Machine-learning estimates for real and hypothetical materials:

ML-r²SCAN+rVV10 gives AgMg2GaS4 (space group Pmn21) an E_form of -1.14 eV atom⁻¹. ML-DFT-HSE06 predicts that SrLiF3 (space group Cmcm) has a high-frequency dielectric constant of 2.10. ML-DFT-r2SCAN gives TiNb3TePd24S3 (space group P-6) an estimated energy band gap of 0.00 eV. ML-DFT-r2SCAN predicts that the (103) face of Ni2SnSi2 (space group I4/mmm) has an E_vac − EF of 4.58 eV.